Output of a DFT surrogate (not calculations)

orthorhombic PdPtAuIn (Pmmm, orthorhombic) was studied in ML-r2SCAN, where its formation energy equals -0.43 eV per atom.
amorphous Al₆₉C₁₅O₅H₁₁ (ρ = 2.412 g/cm³) was studied in ML-r2SCAN+rVV10 (remark: a learned potential made the glass), where its formation energy equals -0.14 eV/atom.